## AlGaSb2(001)–Pb interface
ML-r2SCAN results
areal energy density of the interface: 0.4 J/m²